ML-HSE06 with spin–orbit coupling gives the Ga0.4375In0.5625As–Al0.0625In0.9375As heterointerface on a (001) InP substrate (remark: this method failed a lab check) a VBO (In0.5625Ga0.4375As relative to In0.9375Al0.0625As) of -0.1 eV.
ML-HSE06 with spin–orbit coupling predicts that the Ga0.5In0.5As–In0.5Al0.4375Ga0.0625As heterointerface on a (001) GaAs substrate (remark: this method failed a lab check) has a VBO (In0.5Ga0.5As relative to In0.5Al0.4375Ga0.0625As) of 0.2 eV.
ML-HSE06 with spin–orbit coupling predicts that the GaSb0.8125As0.1875–Al0.75In0.25As heterointerface on a (001) In0.25Al0.75As substrate (remark: this method failed a lab check) has a VBO (GaAs0.1875Sb0.8125 relative to In0.25Al0.75As) of 1.3 eV.
ML-HSE06 with spin–orbit coupling gives the Ga0.5In0.5P–Ge0.0625Si0.9375 heterointerface on a (001) Si substrate (remark: this method failed a lab check) a VBO (In0.5Ga0.5P relative to Si0.9375Ge0.0625) of 0.0 eV.
ML-HSE06 with spin–orbit coupling gives In0.1875Al0.3125Ga0.5P/Al0.25Ga0.75As on AlP(001) (remark: this method failed a lab check) a VBO (In0.1875Al0.3125Ga0.5P relative to Al0.25Ga0.75As) of -0.7 eV.
ML-HSE06 with spin–orbit coupling predicts that the Ga0.125Al0.875As–Ga0.9375Al0.0625As heterointerface on a (001) AlAs0.3125P0.6875 substrate (remark: this method failed a lab check) has a VBO (Al0.875Ga0.125As relative to Al0.0625Ga0.9375As) of -0.5 eV.
ML-HSE06 with spin–orbit coupling predicts that Al0.4375Ga0.5625Sb/In0.25Al0.75Sb on InP(001) (remark: this method failed a lab check) has a VBO (Al0.4375Ga0.5625Sb relative to In0.25Al0.75Sb) of 0.1 eV.
ML-HSE06 with spin–orbit coupling predicts that the AlP0.8125As0.1875–InP heterointerface on a (001) InP substrate (remark: this method failed a lab check) has a VBO (AlAs0.1875P0.8125 relative to InP) of -0.1 eV.
ML-HSE06 with spin–orbit coupling gives the In0.9375Al0.0625As0.9375Sb0.0625–In0.6875Al0.0625Ga0.25As0.6875Sb0.3125 heterointerface on a (001) InAs0.8125Sb0.1875 substrate (remark: this method failed a lab check) a VBO (In0.9375Al0.0625As0.9375Sb0.0625 relative to In0.6875Al0.0625Ga0.25As0.6875Sb0.3125) of -0.2 eV.
ML-HSE06 with spin–orbit coupling gives InAs0.125P0.875/In0.625Ga0.375As on GaAs0.125Sb0.875(110) (remark: this method failed a lab check) a VBO (InAs0.125P0.875 relative to In0.625Ga0.375As) of -0.3 eV.
ML-HSE06 with spin–orbit coupling predicts that the In0.125Al0.0625Ga0.8125Sb–Mg0.1875Cd0.8125Se heterointerface on a (001) In0.9375Al0.0625As substrate (remark: this method failed a lab check) has a VBO (In0.125Al0.0625Ga0.8125Sb relative to Cd0.8125Mg0.1875Se) of 1.7 eV.
ML-HSE06 with spin–orbit coupling predicts that the Al0.1875Ga0.8125As0.75P0.25–Zn0.6875Hg0.3125S heterointerface on a (001) InAs substrate (remark: this method failed a lab check) has a VBO (Al0.1875Ga0.8125As0.75P0.25 relative to Hg0.3125Zn0.6875S) of 0.8 eV.
ML-HSE06 with spin–orbit coupling gives the In0.625Ga0.375As0.25P0.75–Al0.3125Ga0.6875As0.1875Sb0.8125 heterointerface on a (001) InP substrate (remark: this method failed a lab check) a VBO (In0.625Ga0.375As0.25P0.75 relative to Al0.3125Ga0.6875As0.1875Sb0.8125) of -0.8 eV.
ML-HSE06 with spin–orbit coupling predicts that the In0.25Ga0.75As0.6875Sb0.3125–AlSb0.625As0.375 heterointerface on a (110) InP substrate (remark: this method failed a lab check) has a VBO (In0.25Ga0.75As0.6875Sb0.3125 relative to AlAs0.375Sb0.625) of 0.2 eV.
ML-HSE06 with spin–orbit coupling gives InAs0.75Sb0.25/InAs on GaSb(001) (remark: this method failed a lab check) a VBO (InAs0.75Sb0.25 relative to InAs) of 0.3 eV.
ML-HSE06 with spin–orbit coupling predicts that the Ga0.6875In0.3125As–CdTe0.125S0.875 heterointerface on a (001) InAs substrate (remark: this method failed a lab check) has a VBO (In0.3125Ga0.6875As relative to CdS0.875Te0.125) of 1.0 eV.
ML-HSE06 with spin–orbit coupling predicts that the Cd0.9375Zn0.0625Se–MgTe0.25Se0.75 heterointerface on a (001) Zn0.125Cd0.875Se substrate (remark: this method failed a lab check) has a VBO (Zn0.0625Cd0.9375Se relative to MgSe0.75Te0.25) of 0.2 eV.
ML-HSE06 with spin–orbit coupling gives the CdSe0.125S0.875–In0.75Al0.1875Ga0.0625P heterointerface on a (001) In0.5Al0.5As substrate (remark: this method failed a lab check) a VBO (CdS0.875Se0.125 relative to In0.75Al0.1875Ga0.0625P) of -0.8 eV.
ML-HSE06 with spin–orbit coupling gives In0.1875Ga0.8125As0.5625P0.4375/Al0.1875Ga0.8125Sb on In0.5625Ga0.4375As(110) (remark: this method failed a lab check) a VBO (In0.1875Ga0.8125As0.5625P0.4375 relative to Al0.1875Ga0.8125Sb) of -0.8 eV.
ML-HSE06 with spin–orbit coupling predicts that the In0.5Ga0.5As0.0625Sb0.9375–In0.0625Al0.9375As0.25Sb0.75 heterointerface on a (001) GaSb substrate (remark: this method failed a lab check) has a VBO (In0.5Ga0.5As0.0625Sb0.9375 relative to In0.0625Al0.9375As0.25Sb0.75) of 0.6 eV.
ML-HSE06 with spin–orbit coupling predicts that the Ga0.875Al0.125Sb–Ga0.8125In0.1875Sb heterointerface on a (001) InP substrate (remark: this method failed a lab check) has a VBO (Al0.125Ga0.875Sb relative to In0.1875Ga0.8125Sb) of -0.1 eV.
ML-HSE06 with spin–orbit coupling gives Zn0.5Mg0.5S0.375Se0.625/In0.1875Al0.8125P on GaAs(001) (remark: this method failed a lab check) a VBO (Zn0.5Mg0.5S0.375Se0.625 relative to In0.1875Al0.8125P) of -0.8 eV.
ML-HSE06 with spin–orbit coupling predicts that the Cd0.75Zn0.25Se–In0.5625Ga0.4375As0.75Sb0.25 heterointerface on a (001) InP substrate (remark: this method failed a lab check) has a VBO (Zn0.25Cd0.75Se relative to In0.5625Ga0.4375As0.75Sb0.25) of -1.1 eV.
ML-HSE06 with spin–orbit coupling predicts that the Al0.1875Ga0.8125As0.9375Sb0.0625–Ga0.375Al0.625P heterointerface on a (001) GaAs substrate (remark: this method failed a lab check) has a VBO (Al0.1875Ga0.8125As0.9375Sb0.0625 relative to Al0.625Ga0.375P) of 0.7 eV.
ML-HSE06 with spin–orbit coupling predicts that the AlAs–GaP0.4375As0.5625 heterointerface on a (001) GaAs substrate (remark: this method failed a lab check) has a VBO (AlAs relative to GaAs0.5625P0.4375) of -0.5 eV.
ML-HSE06 with spin–orbit coupling gives Hg0.25Zn0.5625Cd0.1875S0.5625Se0.25Te0.1875/In0.4375Al0.375Ga0.1875P on Zn0.6875Mg0.3125Se(001) (remark: this method failed a lab check) a VBO (Hg0.25Zn0.5625Cd0.1875S0.5625Se0.25Te0.1875 relative to In0.4375Al0.375Ga0.1875P) of 0.0 eV.
ML-HSE06 with spin–orbit coupling gives the Zn0.6875Mg0.3125O–Ga0.9375In0.0625N heterointerface on a (0001) AlN substrate (remark: this method failed a lab check) a VBO (Mg0.3125Zn0.6875O relative to In0.0625Ga0.9375N) of -0.3 eV.
ML-HSE06 with spin–orbit coupling predicts that the Mg0.4375Zn0.5625Te–Ga0.875In0.125Sb heterointerface on a (001) GaSb substrate (remark: this method failed a lab check) has a VBO (Zn0.5625Mg0.4375Te relative to In0.125Ga0.875Sb) of -1.1 eV.
ML-HSE06 with spin–orbit coupling gives In0.1875Al0.8125As0.875Sb0.125/In0.375Ga0.625As on GaSb(110) (remark: this method failed a lab check) a VBO (In0.1875Al0.8125As0.875Sb0.125 relative to In0.375Ga0.625As) of -0.2 eV.
ML-HSE06 with spin–orbit coupling predicts that the GaP0.4375As0.5625–AlP0.375As0.625 heterointerface on a (001) InP substrate (remark: this method failed a lab check) has a VBO (GaAs0.5625P0.4375 relative to AlAs0.625P0.375) of 0.6 eV.
ML-HSE06 with spin–orbit coupling predicts that the CdS–In0.125Al0.875As0.4375Sb0.5625 heterointerface on a (001) In0.25Al0.75As substrate (remark: this method failed a lab check) has a VBO (CdS relative to In0.125Al0.875As0.4375Sb0.5625) of -1.7 eV.
ML-HSE06 with spin–orbit coupling gives the InAs0.375P0.5625Sb0.0625–AlSb heterointerface on a (001) GaSb substrate (remark: this method failed a lab check) a VBO (InAs0.375P0.5625Sb0.0625 relative to AlSb) of -0.3 eV.